Estimates, from a fitted model

# ML-estimated Debye temperature [K]; ML-estimated heat conductivity [W/(m K)]
Nb0.7Mo0.3B2 = 826, 66
Cu0.9Ni0.1 = 354, 195
LiBa0.15Ca0.85N = 476, 2.80
ZrSiPd2 = 245, 9.1
Cu3BiSe4 (space group I-42m) = 198, 4.18
NbSi1.8B0.2 = 645, 21.3
BaB4 = 682, 19.8
YCrSe3 = 274, 1.58
YPAs = 349, 2.55
Ta10Er = 246, 20.1
Y2RuZn4 = 312, 14.2
TlFeF4 = 244, 1.72
RuO0.66S1.34 = 506, 11.0
CeFe1.9Co0.1Si2 (space group I4/mmm, No. 139) = 399, 4.45
PrGa2Rh = 249, 12.6
Nb0.22Ru1.78 = 475, 41.6